ML estimates for real and hypothetical materials

SiZrON glass (41.43 at.% Si, 0.85 at.% Zr, 4.04 at.% O and 53.68 at.% N) / ML-r²SCAN+rVV10 (remark: a learned potential made the glass) / ΔEf: -1.20 eV atom⁻¹
tantalum strontium aluminum oxide glass (Sr/(Ta+Sr+Al) = 0.34, Al/(Ta+Sr+Al) = 0.16) / ML-r²SCAN+rVV10 (remark: a learned potential made the glass) / ΔEf: -3.21 eV atom⁻¹
non-crystalline Ti-Fe-P (13 at.% Fe and 8 at.% P, balance Ti) / ML-r²SCAN (remark: a learned potential made the glass) / ΔEf: -0.16 eV atom⁻¹
tin aluminum zirconium gallium oxide glass (Sn₀.₇₉Al₀.₁₁Zr₀.₀₅Ga₀.₀₅O₁.₉₂) / ML-r²SCAN+rVV10 (remark: a learned potential made the glass) / ΔEf: -1.97 eV atom⁻¹